Neither calculated nor measured, every value below is a machine-learned model's estimate of what the named method would find. Some random noise has been added.

For the Ag interstitial and the W-on-Ge substitution on neighbouring sites in germanium, the estimated HSE06 pair binding energy (energy of the isolated neutral defects minus that of the neutral pair) is 1.0 eV.
In the case of the Ru interstitial directly beside Ca substituting for Si in silicon, the association energy (energy released on pairing, with all species neutral) from estimated HSE06 is 2.80 eV.
As for the first-neighbour pair formed by the Nb_Si substitutional defect and the Si vacancy in SiGe (remark: all defects neutral), the pair binding energy with estimated HSE06 comes out at 3.0 eV.
Estimated interstitial detachment energy (cost of moving the added interstitial far from the cluster, all species neutral) for a vacant site bordered by three Se in substitutional positions in germanium with interstitial Nb attached (estimated HSE06): 1.8 eV.
Method: estimated HSE06; property: pair binding energy (energy of the isolated neutral defects minus that of the neutral pair); structure: the first-neighbour pair formed by the Ni_Si substitutional defect and a single S atom replacing Si in SiGe; value: 1.4 eV.
For an interstitial Ag atom in the first coordination shell of substitutional Cr on the Si site in silicon (remark: all defects neutral), the pair binding energy at the estimated HSE06 level of theory is 2.81 eV.
With estimated HSE06, the binding energy (drop in energy from two distant neutral defects to one neutral pair) for a single Mn atom replacing Ge immediately neighbouring Zn occupying one Si site in SiGe, ordered as zinc blende (the real alloy is random) is 0.48 eV.
The estimated HSE06 defect-pair binding energy for Te substituting for Ge adjacent to the Ta interstitial in Ge (Fd-3m) (remark: all defects neutral) is 0.86 eV.
Estimated HSE06 | the complex formed when one Fe atom in an interstitial position joins a complex of one vacancy and four Te on adjoining lattice sites in Si (remark: all defects neutral) | interstitial trapping energy | 0.15 eV
Next is a substitutional Be atom directly beside W at an interstitial site in silicon, where estimated HSE06 puts the pair dissociation energy (energy needed to split the neutral pair into isolated neutral defects) at 2.5 eV.
Estimated HSE06 | an interstitial Fe atom attached to a vacant site bordered by two Ga in substitutional positions in germanium | trap binding energy (last interstitial only, all species neutral, positive if trapped) | 3.0 eV
For reference, the estimated HSE06 binding energy (drop in energy from two distant neutral defects to one neutral pair) for the first-neighbour pair formed by substitutional As on the Si site and Mn at an interstitial site in Si (Fd-3m) is 0.3 eV.
